Approximate values: calculated results with some random noise added.

[approximate r²SCAN with HSE06 band edges] The hole barrier height for Ta on CdSe (000-1) (remark: this method failed a lab check: a barrier's change between two contacts on one III–V crystal; this method failed a lab check: a barrier's change between two nitrides or other such compounds on Si or Ge) is about 1.23 eV.
The short answer is that the approximate r²SCAN+rVV10 with HSE06 band edges barrier height for electrons going from WTeS to LaOI for LaOI/WTeS bilayer is 2.08 eV.
Note on the Tc impurity in Mo at T = 400 K: E_seg,min with approximate DFT-r2SCAN is -0.9 eV.
We report the approximate r²SCAN+rVV10 with HSE06 band edges barrier height for holes going from MgAl2Se4 to BiBrTe for BiBrTe/MgAl2Se4 bilayer (remark: this method failed a lab check: barrier for holes) as about 0.5 eV.
